These calculated values have been blurred a little, so none is exact.

Density functional theory with approximate r2SCAN meta-GGA puts the migration barrier (along [0 0 1]) for Hf migration by the interstitial mechanism in TiO2 (P42/mnm, rutile, charge +4) (remark: In r2SCAN a form with the displaced host atom further from the guest, or the host further rearranged, lies up to 0.6 eV below the lowest compact form) at about 1.49 eV.
The lowest energy found relative to the nearest pair (charge -2, 4.94 Å apart) for the N_O–Y_Zr center in monoclinic zirconia (P2₁/c), according to approximate r2SCAN meta-GGA, is about -0.24 eV.
We consider the S_O–Nᵢ center in monoclinic hafnium oxide (remark: S_O–N_i(+6) may not be converged; S_O–N_i(+5) can rearrange into a lower defect; S_O–N_i(+5) may not be converged; S_O–N_i can rearrange into a lower defect; a level of S_O–N_i may be missing), for which the approximate HSE06 hybrid DFT transition level above valence band (+6/+5) is about 1.25 eV.
Result for the La_Hf–Y_Hf center in hafnon (hafnium silicate), approximate PBE0 level, binding energy (positive if they attract) (La_Hf(0) + Y_Hf(-1) → La_Hf–Y_Hf(-1)): 0.09 eV.
Note that the approximate r2SCAN meta-GGA unrelaxed work of separation for a crystalline W₃AlC₄/amorphous HfO₂ stack, with 4.5 interfacial O atoms per nm² (remark: a learned potential made the glass) is 3.62 J/m².
With exchange and correlation described by approximate HSE06 + SOC, the hole barrier from the first layer into the second for the In₀.₂₅Al₀.₇₅As₀.₉₃₇₅P₀.₀₆₂₅/Al₀.₁₈₇₅Ga₀.₈₁₂₅As₀.₈₁₂₅P₀.₁₈₇₅ heterojunction on GaAs(001) is -0.11 eV.
Checked the approximate PBE0 transition level above valence band (+1/-1) for Mg on Hf's site next to Ta on Hf's site in monoclinic HfO2 (P21/c) (remark: the host may rearrange around Mg_Hf–Ta_Hf(+1)) and got about 1.29 eV.
